Machine-learning estimates for possibly hypothetical materials (not calculations)

Fm-3m BaF2(111) on F-43m GaN(110)
functional: ML-r2SCAN+rVV10 with HSE06 band edges
valence band offset ΔE_v (positive if lower in GaN): -4.1 eV

CaRh3Zn2 in #191, neutral vacant Zn site (VZn), zinc chemical potential at its upper limit
functional: ML-r2SCAN meta-GGA
ΔE_f: 2.2 eV